| compound | space group | functional | result |
|---|---|---|---|
| NbFeCoGe | F-43m | ML-r2SCAN, quasi-harmonic to first order | α$_V$/3 at 300 K (r2SCAN) 8.3 ppm/°C |
| monoclinic Co$_{13}$Fe$_2$ | C2/m | ML-r2SCAN | average linear thermal expansivity at T = 300 K 10.1 ppm/°C |
| monoclinic SnBiBa$_3$O$_4$ | C2/m | ML-r2SCAN, quasi-harmonic to first order | α$_V$/3 at 300 K (r2SCAN) 14.4 ppm/°C |
| monoclinic Bi$_5$Sc$_9$O$_5$ | C2/m | ML-r2SCAN+U | average linear thermal expansivity at T = 300 K 13.0 ppm/°C |